Machine-learning estimates, not calculations

With estimated HSE06, we obtain for F on O's site next to Mo on Ga's site in monoclinic Ga2O3 a binding energy for F_O(+1) + Mo_Ga(+3) → F_O–Mo_Ga(+4) of -1.34 eV. Calculations on the Se_Si substitutional defect and one Cr atom in an interstitial position on neighbouring sites in diamond cubic Si (Fd-3m) with ML-estimated HSE06 yield a binding energy for E_F pinned at the valence band's top of -0.34 eV. With surrogate HSE06, we obtain for the Ge_Si-Sn_Si complex in 4H-SiC a neutral complex dissociation energy of -0.08 eV. With ML-predicted HSE06, we obtain for Ge on the Be site next to the Be vacancy in wurtzite BeO (P63mc) a binding energy (positive if they attract) (Ge_Be(+2) + v_Be(-1) → Ge_Be–v_Be(+1)) of 1.76 eV. Calculations on N on the O sublattice as a nearest neighbour of the C_i defect in quartz-type GeO2 with ML-HSE06 yield a binding energy with pair and constituents neutral of 2.76 eV. With ML-predicted HSE06, we obtain for Y on the Ga sublattice and Cd on the Ga sublattice side by side in wurtzite GaN (P63mc) a binding energy (positive if they attract) (Cd_Ga(-1) + Y_Ga(0) → Cd_Ga–Y_Ga(-1)) of 0.01 eV. Calculations on a complex of a Cr atom at an interstitial site and interstitial Ni in C (Fd-3m) with ML-estimated HSE06 yield a binding energy for Cr_i(+1) + Ni_i(0) → Cr_i–Ni_i(+1) of 1.71 eV. Calculations on the C_As-Ca_Al complex in zinc-blende AlAs (F-43m) with ML-HSE06 yield a pair binding energy (C_As(-1) + Ca_Al(-1) → C_As–Ca_Al(-2)) of -0.17 eV.